Estimated by a model fitted to DFT

At the ML-predicted r²SCAN+rVV10 level, P6/mmm BaAg5(0001) on I4/mmm ZrH2(101) shows a work of separation per unit area of 1.8 J/m^2.
At the ML-predicted r²SCAN+rVV10 level, KErS2(10-14) [R-3m] deposited on KBrO3(11-20) [R3m] shows a work of separation per unit area of 0.5 J/m^2.
At the ML-predicted r²SCAN+rVV10 level, ZrB2(10-11) [P6/mmm] deposited on Fe2O3(10-11) [R-3c] (remark: this method failed a lab check: work of separation) shows a work of separation per unit area of 3.16 J/m^2.
According to ML-predicted r²SCAN+rVV10, Pm-3m LaPd3(110) on C2/m SrBi2O4(100) (remark: this method failed a lab check: work of separation) has a work of separation per unit area of 1.23 J/m^2.
At the ML-predicted r²SCAN+rVV10 level, P42/mnm CrO2(100) on R-3m NaInSe2(10-14) (remark: this method failed a lab check: work of separation) shows a work of separation per unit area of 0.54 J/m^2.
At the ML-predicted r²SCAN+rVV10 level, P6/mmm CoSn(0001) on Fm-3m CaTe(100) (remark: this method failed a lab check: work of separation) shows a work of separation per unit area of 1.05 J/m^2.
According to ML-predicted r²SCAN+rVV10, BaO(100) [Fm-3m] deposited on BaZrO3(100) [Pm-3m] has a work of separation per unit area of 1.09 J/m^2.
According to ML-predicted r²SCAN+rVV10, Ta2Ni(110) [I4/mcm] deposited on As(0001) [R-3m] has a work of separation per unit area of 3.32 J/m^2.
According to ML-predicted r²SCAN+rVV10, Zr2N2S(0001) [P6_3/mmc] deposited on Cu2MgSiSe4(110) [Pmn2_1] has a work of separation per unit area of 0.56 J/m^2.
According to ML-predicted r²SCAN+rVV10, YH2(110) [Fm-3m] deposited on LiZn(111) [Fd-3m] has a work of separation per unit area of 1.37 J/m^2.
According to ML-predicted r²SCAN+rVV10, In(001) [I4/mmm] deposited on Na2HgO2(110) [I4/mmm] (remark: this method failed a lab check: work of separation) has a work of separation per unit area of 0.56 J/m^2.
At the ML-predicted r²SCAN+rVV10 level, Ta3N5(001) [Cmcm] deposited on BiGaO3(100) [Pcca] shows a work of separation per unit area of 2.04 J/m^2.
At the ML-predicted r²SCAN+rVV10 level, Pt(001) deposited on HfSiO4(101) (remark: this method failed a lab check: a work of adhesion's change between two substrates) shows an interface separation energy of 1.49 J/m^2.
According to ML-predicted r²SCAN+rVV10, Pt2Ge(10-11) [P-62m] deposited on YNi2(110) [Fd-3m] has a work of separation per unit area of 3.9 J/m^2.
At the ML-predicted r²SCAN+rVV10 level, Fe3Al2Si4(001) [Cmcm] deposited on Nb3B4(001) [Immm] shows a work of separation per unit area of 4.59 J/m^2.
At the ML-predicted r²SCAN+rVV10 level, Im-3m Nb(100) on I4/mmm Na4OI2(001) (remark: this method failed a lab check: work of separation) shows a work of separation per unit area of 0.53 J/m^2.